Estimates, from a fitted model

Table. ML-estimated a lattice parameter [Å].
K₂Mg₁.₉₈Mn₀.₀₂S₆C₆N₆O₃ (space group P6₃cm): 9.3
RhCrP (space group P63/mmc): 5.46
KTi2N3O12 (space group R-3c): 7.8
SmZnGa (space group P6/mmm): 4.39
TbCr0.7Co1.3Si2 (space group I4/mmm): 3.98
BiF₄Rb (space group Fm3̄m): 6.4
YbSb₁₂Os₄ (space group Im3̄): 9.5
Li₁₅Pb₄ (space group I4̄3d): 7.8
Co₃B₄Pt (space group P6₃/m): 4.83
AuC₄N₄Na (space group Fd3̄m): 8.3
Mn₃SiIr₀.₃₉N₀.₆₁ (space group P2₁3): 6.4
Fe3NdP2H6O14 (space group R-3m): 7.9
ScH18Cl3O21 (space group R-3c): 9.2
AlCo4P9Si3 (space group Im-3): 7.9
K2LiAlH6 (space group Fm-3m): 7.5
SiMoIr (space group F4̄3m): 5.99